MgCoMo2O6 (C2) was studied in ML-r²SCAN+U, where its maximum phonon gap width Δω_max equals 15 cm⁻¹.

SiN4H8Br2 (C2/m) was studied in ML-r²SCAN+rVV10, where its maximum phonon gap width Δω_max equals 1765 cm⁻¹.

CuCoTi6 (I4/mmm) was studied in ML-DFT-r2SCAN, where its maximum phonon gap width Δω_max equals 1 cm⁻¹.

Within ML-r²SCAN+rVV10, CdNiS4 (P2/m) is found to have a maximum phonon gap width Δω_max of 97 cm⁻¹.

Zn3Ca3Te2O12 (Ia-3d) was studied in ML-DFT-r2SCAN, where its maximum phonon gap width Δω_max equals 56 cm⁻¹.

Ti2OY (R-3m) was studied in ML-DFT-r2SCAN, where its maximum phonon gap width Δω_max equals 79 cm⁻¹.

Within ML-r²SCAN+rVV10, KSrGe3P4 (P63cm) is found to have a maximum phonon gap width Δω_max of 39 cm⁻¹.

V2FeAg2RbS8 (P-3) was studied in ML-r²SCAN+U, where its maximum phonon gap width Δω_max equals 77 cm⁻¹.

Ir2CuMg (Cmcm) was studied in ML-DFT-r2SCAN, where its maximum phonon gap width Δω_max equals 8 cm⁻¹.

InAgNa2Cl6 (Fm-3m) was studied in ML-r²SCAN+rVV10, where its maximum phonon gap width Δω_max equals 21 cm⁻¹.

PtLi2TeO6 (P-31c) was studied in ML-DFT-r2SCAN, where its maximum phonon gap width Δω_max equals 60 cm⁻¹.

InCa2GeN (P2_1/m) was studied in ML-DFT-r2SCAN, where its maximum phonon gap width Δω_max equals 139 cm⁻¹.

BaNiTe2O8 (C2/m) was studied in ML-r²SCAN+U, where its maximum phonon gap width Δω_max equals 178 cm⁻¹.

Within ML-DFT-r2SCAN, Hf2Sr2Se3S3O24 (C2/c) is found to have a maximum phonon gap width Δω_max of 208 cm⁻¹.

Within ML-DFT-r2SCAN, MgAs2 (C2/c) is found to have a maximum phonon gap width Δω_max of 10 cm⁻¹.

Within ML-r²SCAN+rVV10, rubidium fluoride (Fm-3m) is found to have a maximum phonon gap width Δω_max of 16 cm⁻¹.

BaRbP (P4/nmm) was studied in ML-r²SCAN+rVV10, where its maximum phonon gap width Δω_max equals 23 cm⁻¹.

Within ML-DFT-r2SCAN, Pt2O3 (Cmmm) is found to have a maximum phonon gap width Δω_max of 50 cm⁻¹.

BiLuO3 (Pnma) was studied in ML-DFT-r2SCAN, where its maximum phonon gap width Δω_max equals 29 cm⁻¹.

Nb3Ca13Si8O36 (P1) was studied in ML-DFT-r2SCAN, where its maximum phonon gap width Δω_max equals 147 cm⁻¹.

Within ML-DFT-r2SCAN, PdZnO4 (Pnc2) is found to have a maximum phonon gap width Δω_max of 84 cm⁻¹.

YBi2O4Cl (P4/mmm) was studied in ML-DFT-r2SCAN, where its maximum phonon gap width Δω_max equals 0 cm⁻¹.

Within ML-DFT-r2SCAN, MgCaBa4O6 (Immm) is found to have a maximum phonon gap width Δω_max of 4 cm⁻¹.

Sc3Ag3Te4Se2S3 (P-1) was studied in ML-DFT-r2SCAN, where its maximum phonon gap width Δω_max equals 9 cm⁻¹.